Estimates, from a fitted model

# ML-estimated a lattice parameter [Å]
Ni₄MnSr [P6/mmm, #191]: 5.88
Ti₄.₉₂₉Rh₀.₀₈Ge₂.₇₄Al₀.₂₅₁ [P6₃/mcm, #193]: 7.9
Ti₀.₇Sn₀.₃O₂ [P4₂/mnm, #136]: 4.55
SrOsGe3 [I4mm]: 4.80
Mn₀.₂Mg₀.₈Te [P6₃/mmc, #194]: 6.01
Ag₃TeH [Pm-3m, #221]: 5.33
GdSi₃Rh [Pm-3n, #223]: 4.44
Rb₀.₁₅Cs₀.₈₅O₁.₈₇ [I4/mmm, #139]: 5.34
Ti₃Al₀.₄Ga₀.₆Si₂ [P6₃/mmc, #194]: 5.44
MgRb₂F₄ [I4/mmm, #139]: 4.22
AsNi₄ [P6₃/mmc, #194]: 4.69
ErO₃Sc [P6₃cm, #185]: 7.5
Na1.14Mg1.33Ca0.5Al4.74Si1.23O12 [P63/m]: 8.8
Al₃As [I-4, #82]: 8.2
MoNa₄C₃O₁₁ [P-3c1, #165]: 8.4
Ru₄NdAs₁₂ [Im-3, #204]: 8.5
Pt₆Sn₅B₂ [P-62m, #189]: 6.5
BaFe₁.₈₅Mo₀.₁₅As₂ [I4/mmm, #139]: 3.97
ErMnAgSb2 [P-3m1]: 4.90
CuIrY [P-62m, #189]: 6.7
AlAsN₄ [P3₂21, #154]: 5.49
RbCF₃SeO₃ [R-3, #148]: 7.1
CaSrF₄ [I4/mcm, #140]: 5.55
BTe₃O₃Cl₁₅ [P6₃/m, #176]: 10.5
EuOs4Ge12 [Im-3]: 8.2
AlGeRu₂ [Fm-3m, #225]: 6.21
LaPb [P4/mmm]: 4.20
InGdTm [F-43m, #216]: 5.98
W0.4Os0.6 [P63/mmc]: 2.99
Li3GdBr6 [R-3]: 8.0
Rh₃Pd₁₀Yb₃B₂ [P6/mmm, #191]: 5.26
V₂NaSiH₄O₉ [P4₂/mcm, #132]: 7.5